crystal  space group  functional  electrical resistivity at 300 K [μΩ cm]
Ga$_{2}$Ta$_{3}$TiC$_{2}$  P3m1  ML-r2SCAN  22.9
Mn$_{3}$Nb  Fm$\bar{3}$m  ML-r2SCAN  39.9